# Values estimated by a neural network (not simulated directly)

A neutral Ga vacancy defect (v_Ga) in La3Ga5IrO14 (P-1, no. 2) (Ga-rich) was studied in ML-r2SCAN, where its formation energy equals 4.97 eV.
La3Sc2Fe5O15 (I-4m2, no. 119) was studied in ML-r²SCAN+U, where its predicted E_gap equals 2.06 eV.
Within ML-r²SCAN+rVV10 with HSE06 band edges, Pmmn TaNi3(001) on P-4m2 InGaSb2(112) [zincblende (110)], fit 3 (remark: this method failed a lab check) is found to have a Schottky barrier Φ_n of -0.08 eV.
Antisite O on the Se sublattice (O_Se) in PdOSe (P213, no. 198) (at the allowed chemical potentials that minimize its formation energy) was studied in ML-r²SCAN with HSE06 band edges (remark: further charges may be stable), where its formation energy with the Fermi level at midgap equals 1.42 eV.
LaGd2CuO6 (P-1, no. 2) was studied in ML-HSE06, where its predicted E_gap equals 2.25 eV.
Within ML-HSE06, SrMg2BiSb (P3m1) is found to have a predicted E_gap of 1.32 eV.
Cu(111) (Fm-3m) on CdS(111)B (F-43m), fit 2 was studied in ML-r²SCAN+rVV10 (remark: this method failed a lab check), where its work of separation equals 1.55 J/m2.
Within ML-HSE06, VAuTiTaO6 (F-43m, no. 216) (remark: without LO-TO splitting) is found to have a maximum zone-center phonon frequency (no LO-TO splitting) of 845 cm-1.
Cl incorporated on the S sublattice (Cl_S) in As2SeS2 (P21/c, no. 14) (at the allowed chemical potentials that minimize its formation energy) was studied in ML-r²SCAN+rVV10 with HSE06 band edges (remark: further charges may be stable), where its formation energy with the Fermi level at midgap equals 0.82 eV.
Within ML-r2SCAN, Hf3B2Ga (P63/mmc, no. 194) is found to have a plasma frequency ω_p of 4.20 eV.
a BaPt2SnSb(1 0 0) slab (P21/m, no. 11) was studied in ML-r2SCAN, where its E_surf equals 0.73 J/m2.
a Sn2C(1 2 0) slab (Pnnm, no. 58) was studied in ML-r²SCAN+rVV10, where its E_surf equals 0.73 J/m2.
CeCuCl6 (P2/c) was studied in ML-r²SCAN+U+rVV10, where its electron band mass equals 21.0 m_0.
Cu(001) on a Ti-ended Mn5Si3-structured Ti5Si3(10−11) substrate was studied in ML-r²SCAN+rVV10 (remark: this method failed a lab check), where its work of separation equals 3.40 J/m2.
Within ML-r²SCAN+rVV10 with HSE06 band edges, the Bi2In4S9(101) (P21/m)/Ar(110) (Fm-3m) heterointerface is found to have a hole barrier from the film into the substrate of 5.21 eV.
barium cadmium tantalate (P-3m1, no. 164) was studied in ML-r2SCAN, where its m_h equals 1.62 m_0.
Within ML-r2SCAN, melt-quenched amorphous Al0.69Si0.31O1.51N0.096 (remark: a learned potential made the glass) is found to have a static dielectric constant of 7.26.
Within ML-r²SCAN+rVV10 with HSE06 band edges, the Al(111) (Fm-3m)/Ca2SnO4(101) (Pbam) interface (remark: this method failed a lab check) is found to have a Schottky barrier Φ_n of 0.63 eV.
the CuAu(001) (P4/mmm)/Rb2HgO2(001) (I4/mmm) interface, fit 2 was studied in ML-r²SCAN+rVV10 with HSE06 band edges (remark: this method failed a lab check), where its Schottky barrier Φ_n equals 2.38 eV.
Within ML-r²SCAN+rVV10, Sr3Ca3Bi2PN (P-4, no. 81) is found to have an electron band mass of 0.255 m_0.
Within ML-r2SCAN, a-Fe65B23Si12 (remark: a learned potential made the glass; the modulus is about 15% above a fully relaxed glass's) is found to have a Young's modulus of 190 GPa.
A neutral I vacancy defect (v_I) in TlYbI3 (Cmcm, no. 63) (I-rich) was studied in ML-r²SCAN+rVV10, where its formation energy equals 3.16 eV.
Within ML-r2SCAN, ZrMnPd6 (P4/mmm, no. 123) is found to have a plasma frequency ω_p of 3.97 eV.
Within ML-r²SCAN+rVV10 with HSE06 band edges, the SrN2O6(100) (Pa-3)/BaZrN2(001) (P4/nmm) heterointerface is found to have a hole barrier from the film into the substrate of -4.85 eV.